Estimates, from a fitted model

# ML-estimated band-gap energy [electronvolts]; ML-estimated formation enthalpy [eV/atom]
Te₀.₉₇S₀.₀₃: 0.40 -0.02
Rb0.8K0.2BrO3: 5.3 -0.76
Bi₀.₄₇Sb₁.₅₃YO₄Cl: 2.3 -2.2
W₀.₉₈Fe₀.₀₂S₂: 2.0 -0.9
CuBiTe₀.₁₈P₂Se₅.₈₂ [#163]: 1.2 -0.22
La3InSi0.1Ge0.4S7: 2.6 -1.9
Zr0.9Nb0.1FO0.43: 0.69 -3.1
GaP₀.₀₄As₀.₉₆: 1.4 -0.42
Ga₂Mg₂S₂Te₃: 2.1 -1.0
SrTa2CoNiF16: 4.1 -3.2
Lu₀.₈₁Y₀.₁₉H₃: 2.4 -0.60
Ba0.38Pb0.62HfO3: 3.7 -3.1
BiHg₄As₃.₇₁Br₂.₂₉: 1.2 -0.24
Sr₂KBCl₂O₃: 6.3 -2.9
Zn₀.₂₅Mg₀.₇₅SbO₂Br: 3.6 -1.8
Ba₀.₀₉Sr₀.₉₁Cu₂O₂: 3.3 -1.6